# Estimates from a network trained on simulations for materials that may not exist

- amorphous Mg57Al28Si15 oxide: ML-r2SCAN (remark: a learned potential made the glass) per-atom formation energy -2.9 eV atom⁻¹
- glassy (Al₂O₃)₀.₅₀₈(SiO₂)₀.₄₁₃(Ta₂O₅)₀.₀₇₉: ML-r2SCAN (remark: a learned potential made the glass) per-atom formation energy -3.0 eV atom⁻¹
- amorphous Ge24Si11Te40Se25: ML-r²SCAN+D3 (remark: a learned potential made the glass) per-atom formation energy -0.1 eV atom⁻¹
- glassy Si₀.₆₇Ta₀.₂₅Y₀.₀₈O₁.₀₆N₀.₆₈: ML-r2SCAN (remark: a learned potential made the glass) per-atom formation energy -2.2 eV atom⁻¹
- glassy Ge₇Si₁₁S₈₂ (at.%): ML-r²SCAN+D3 (remark: a learned potential made the glass) per-atom formation energy -0.2 eV atom⁻¹
- glassy Ge₁₉As₂₂Te₅₄Se₅ (at.%): ML-r²SCAN+D3 (remark: a learned potential made the glass) per-atom formation energy 0.1 eV atom⁻¹
- glassy Si₀.₅₇Ta₀.₄₃O₁.₈₇N₀.₂₃: ML-r2SCAN (remark: a learned potential made the glass) per-atom formation energy -2.7 eV atom⁻¹
- glassy (Sc₂O₃)₀.₂₅(Al₂O₃)₀.₂₂₁(SiO₂)₀.₃₈₂(TiO₂)₀.₁₄₇: ML-r2SCAN (remark: a learned potential made the glass) per-atom formation energy -3.2 eV atom⁻¹
- amorphous Ge31Si4Se65: ML-r²SCAN+D3 (remark: a learned potential made the glass) per-atom formation energy -0.2 eV atom⁻¹
- glassy Ga₆Si₄Te₅₂S₃₈ (at.%): ML-r²SCAN+D3 (remark: a learned potential made the glass) per-atom formation energy -0.1 eV atom⁻¹
- glassy Ge₂₂As₂₇Se₅₁ (at.%): ML-r²SCAN+D3 (remark: a learned potential made the glass) per-atom formation energy -0.1 eV atom⁻¹
- amorphous Sr38C35Ta27 oxide: ML-r2SCAN (remark: a learned potential made the glass) per-atom formation energy -3.0 eV atom⁻¹
- glassy Ge₁₄Sb₁₇Te₂₉S₄₀ (at.%): ML-r²SCAN+D3 (remark: a learned potential made the glass) per-atom formation energy -0.1 eV atom⁻¹
- glassy (Al₂O₃)₀.₄₃₉(TiO₂)₀.₃₇₄(GeO₂)₀.₁₈₇: ML-r2SCAN (remark: a learned potential made the glass) per-atom formation energy -3.0 eV atom⁻¹
- melt-quenched amorphous Ga₇₂As₂₈ (at.%): ML-r²SCAN+D3 (remark: a learned potential made the glass) per-atom formation energy -0.4 eV atom⁻¹
- glassy SiO₂–Y₂O₃ (96.4 mol% SiO₂, 3.6 mol% Y₂O₃): ML-r2SCAN (remark: a learned potential made the glass) per-atom formation energy -3.0 eV atom⁻¹
- amorphous Al52La48 oxide: ML-r2SCAN (remark: a learned potential made the glass) per-atom formation energy -3.4 eV atom⁻¹
- amorphous S53Sc47 oxynitride with 36% N: ML-r2SCAN (remark: a learned potential made the glass) per-atom formation energy -2.2 eV atom⁻¹
- amorphous Si46Al33Sc21 oxynitride with 25% N: ML-r2SCAN (remark: a learned potential made the glass) per-atom formation energy -2.6 eV atom⁻¹
- glassy Ga₂₇Ge₂₆As₅S₄₂ (at.%): ML-r²SCAN+D3 (remark: a learned potential made the glass) per-atom formation energy -0.4 eV atom⁻¹
- amorphous Ge49Al42Sc9 oxynitride with 13% N: ML-r2SCAN (remark: a learned potential made the glass) per-atom formation energy -2.4 eV atom⁻¹
- glassy Si₀.₄₁Mg₀.₃₂La₀.₂₇O₁.₀₁N₀.₃₆: ML-r2SCAN (remark: a learned potential made the glass) per-atom formation energy -2.6 eV atom⁻¹
- glassy (La₂O₃)₀.₄₉₂(SiO₂)₀.₄₃₈(Sc₂O₃)₀.₀₇: ML-r2SCAN (remark: a learned potential made the glass) per-atom formation energy -3.5 eV atom⁻¹
- glassy Ga₂O₃–Al₂O₃–La₂O₃ (59 mol% Ga₂O₃, 32 mol% Al₂O₃, 9 mol% La₂O₃): ML-r2SCAN (remark: a learned potential made the glass) per-atom formation energy -2.7 eV atom⁻¹
- glassy Si₀.₅₄₅Al₀.₄₀₅Y₀.₀₅O₁.₁₈N₀.₃₉: ML-r2SCAN (remark: a learned potential made the glass) per-atom formation energy -2.5 eV atom⁻¹
- amorphous Te21Si6Se73: ML-r²SCAN+D3 (remark: a learned potential made the glass) per-atom formation energy 0.0 eV atom⁻¹
- amorphous Si0.7Sc0.22Al0.08O1.688N0.108: ML-r2SCAN (remark: a learned potential made the glass) per-atom formation energy -2.9 eV atom⁻¹
- glassy SiO₂–Al₂O₃–La₂O₃ (91.9 mol% SiO₂, 4.9 mol% Al₂O₃, 3.2 mol% La₂O₃): ML-r2SCAN (remark: a learned potential made the glass) per-atom formation energy -3.0 eV atom⁻¹
- glassy (La₂O₃)₀.₃₇₉(SiO₂)₀.₆₂₁: ML-r2SCAN (remark: a learned potential made the glass) per-atom formation energy -3.4 eV atom⁻¹
- amorphous Si68La26Y6 oxynitride with 6% N: ML-r2SCAN (remark: a learned potential made the glass) per-atom formation energy -3.1 eV atom⁻¹
- glassy (La₂O₃)₀.₄₈₁(GeO₂)₀.₃₁₁(SrO)₀.₂₀₇: ML-r2SCAN (remark: a learned potential made the glass) per-atom formation energy -3.2 eV atom⁻¹
- glassy As₂₉Se₇₁ (at.%): ML-r²SCAN+D3 (remark: a learned potential made the glass) per-atom formation energy 0.0 eV atom⁻¹